Neural-network predictions for possibly hypothetical materials (not calculations).

We ran ML-r2SCAN+rVV10 on Pm (0001)/RbSmO2 (0001) (remark: this method failed a lab check) and found that its work of separation is 0.19 J/m².
When Ti (0001)/Bi2O2Se (103) is calculated with ML-r2SCAN+rVV10 (remark: this method failed a lab check), the work of separation is 4.08 J/m².